Surrogate-model predictions

{"compound": "LaCuOSe(101) with a ScAs(100) overlayer", "method": "ML-r2SCAN+rVV10", "remark": "this method failed a lab check: work of separation", "ideal work of separation [J m-2]": 1.29}
{"compound": "P63/mmc Ru(0001) on P63/mmc Ti3AlC2(0001)", "method": "ML-r2SCAN+rVV10", "ideal work of separation [J m-2]": 5.5}
{"compound": "CoGe2(110) with a Pt(110) overlayer", "method": "ML-r2SCAN+rVV10", "ideal work of separation [J m-2]": 4.24}
{"compound": "Pd(001) on Pt-ended PtCoO2(0001) (delafossite structure)", "method": "ML-r2SCAN+rVV10", "remark": "this method has passed no lab check, and failed one on pairs that react", "ideal work of separation [J m-2]": 4.78}
{"compound": "Sr(111) on a PtSi(011) substrate", "method": "ML-r2SCAN+rVV10", "remark": "this method has passed no lab check, and failed one on pairs that react", "ideal work of separation [J m-2]": 2.4}
{"compound": "Cs2SnCl6(110) with a CsAuCl3(112) overlayer", "method": "ML-r2SCAN+rVV10", "ideal work of separation [J m-2]": 0.19}
{"compound": "Pnnm Ti2Se(100) on P41212 SiO2(001)", "method": "ML-r2SCAN+rVV10", "remark": "this method failed a lab check: work of separation", "ideal work of separation [J m-2]": 2.47}
{"compound": "YSF(0001) with a hexagonal NbN(10-10) overlayer", "method": "ML-r2SCAN+rVV10", "remark": "this method failed a lab check: work of separation", "ideal work of separation [J m-2]": 0.64}
{"compound": "Cr(111) with a VB2(10-11) overlayer", "method": "ML-r2SCAN+rVV10", "ideal work of separation [J m-2]": 3.8}
{"compound": "Cmce CoGe2(201) on Fm-3m Pd(110)", "method": "ML-r2SCAN+rVV10", "ideal work of separation [J m-2]": 3.77}
{"compound": "LaN(100) with a Rh(110) overlayer", "method": "ML-r2SCAN+rVV10", "remark": "this method failed a lab check: work of separation", "ideal work of separation [J m-2]": 3.19}
{"compound": "Cmcm Pd3S(001) on P63/mmc Mo2GaC(0001)", "method": "ML-r2SCAN+rVV10", "ideal work of separation [J m-2]": 3.61}
{"compound": "Cr2O3(0001) with a BaAl2O4(0001) overlayer", "method": "ML-r2SCAN+rVV10", "ideal work of separation [J m-2]": 3.82}
{"compound": "Be(10-11) with a Ta2N(0001) overlayer", "method": "ML-r2SCAN+rVV10", "ideal work of separation [J m-2]": 4.7}
{"compound": "rhombohedral Ga2O3(10-11) with a NbB(010) overlayer", "method": "ML-r2SCAN+rVV10", "remark": "this method failed a lab check: work of separation", "ideal work of separation [J m-2]": 3.07}
{"compound": "Ru(0001) with a LaSb(100) overlayer", "method": "ML-r2SCAN+rVV10", "ideal work of separation [J m-2]": 2.5}
{"compound": "V3B4(001) with an AlB2(0001) overlayer", "method": "ML-r2SCAN+rVV10", "ideal work of separation [J m-2]": 4.87}
{"compound": "ZnP2(001) with a HfO2(010) [Pbca] overlayer", "method": "ML-r2SCAN+rVV10", "ideal work of separation [J m-2]": 1.27}
{"compound": "I4/mcm W2B(211) on P63/mmc Cr2AlC(10-10)", "method": "ML-r2SCAN+rVV10", "ideal work of separation [J m-2]": 3.15}
{"compound": "RbLaSe2(10-14) with a MgPd(110) overlayer", "method": "ML-r2SCAN+rVV10", "remark": "this method failed a lab check: work of separation", "ideal work of separation [J m-2]": 0.91}
{"compound": "TcP3(100) with a NbB2(0001) overlayer", "method": "ML-r2SCAN+rVV10", "remark": "this method failed a lab check: work of separation", "ideal work of separation [J m-2]": 5.07}
{"compound": "BaMg2As2(0001) with a Li(110) overlayer", "method": "ML-r2SCAN+rVV10", "remark": "this method failed a lab check: work of separation", "ideal work of separation [J m-2]": 0.96}
{"compound": "Im-3 IrAs3(110) on Fm-3m KCl(100)", "method": "ML-r2SCAN+rVV10", "ideal work of separation [J m-2]": 0.44}
{"compound": "P4/mmm MnPt(110) on Fm-3m Na2Te(111)", "method": "ML-r2SCAN+rVV10", "remark": "this method failed a lab check: work of separation", "ideal work of separation [J m-2]": 0.71}